## amorphous Y61Si23Al16 oxide
an ML model of a learned potential results
mass density (ρ): 4.30 g/cm³